- orthorhombic gold aluminum silicide (Au8Al2Si) (space group Immm): ML-r2SCAN modulus of rigidity 24.2 GPa